Estimates, from a fitted model

For each compound: ML-estimated volume per atom [Å³ per atom]; ML-estimated ΔH_f [eV atom⁻¹]
USe4Br5 is 31.4, -0.78
ThAg4P4O10 (#15) is 14.06, -2.03
ThGaSn2 is 25.1, -0.52
CuU6 is 20.9, 0.02
U0.9Sn0.1O2 is 13.73, -3.59
U3Nb10Si3Mo4Pt3 is 17.35, -0.44
Cs3Si5US5N5O2 is 21.2, -1.59
AmGeBO5 is 11.39, -2.78
Th2Co3CuGe4 is 16.77, -0.61